# Output of a DFT surrogate for real and hypothetical materials (not first-principles results)

ML-r2SCAN+rVV10 run on Pm-3m KMgF3(110) on I4/mcm CuAl2(101), fit 2 (remark: this method failed a lab check) finished: work of separation per unit area = 0.86 J/m2
ML-DFT-HSE06 run on KGeP (R-3m) finished: estimated band gap = 0.97 eV
an ML model of the study of adsorption in HSE06 (starting from r2SCAN's structures) run on Ag4Ge (I4/m), (100) surface finished: HSE06 adsorption energy of C = 4.29 eV
ML-r2SCAN+rVV10 run on monolayer arsenene supported on HfN(100) finished: Wad (unrelaxed) = 1.71 J/m2
ML-r2SCAN+rVV10 run on ordered Sn0.75Ge0.25(111) (P-4m2, tetragonal) finished: vacuum work function = 4.48 eV
ML-r2SCAN with HSE06's shift run on Se77Sr17Te6 glass (remark: a learned potential made the glass; this method failed a lab check) finished: estimated Tauc-plot optical bandgap = 1.49 eV
ML-DFT-r2SCAN run on CaPd2AsP (I4/mmm), neutral Ca vacancy, Ca-rich finished: ΔEf = 3.83 eV
ML-r2SCAN with HSE06 band edges run on Ni2P on AlGaN2(10-10) (remark: this method failed a lab check) finished: electron barrier height = 1.73 eV
ML-r2SCAN+rVV10 run on LaPd3Te4(110) (Pm-3n, cubic) finished: γ_surf = 0.70 J/m2
ML-r2SCAN with HSE06 band edges run on AlSb(001) covered by ScRu (remark: this method failed a lab check) finished: electron barrier height = 0.85 eV
ML-r2SCAN with HSE06 band edges run on GaN(000-1) covered by OsB2 (remark: this method failed a lab check) finished: electron barrier height = 0.30 eV
ML-r2SCAN+rVV10 with HSE06 band edges run on Ca(111) coating on Al2O3(100) (β-gallia structure) finished: electron barrier height = 1.23 eV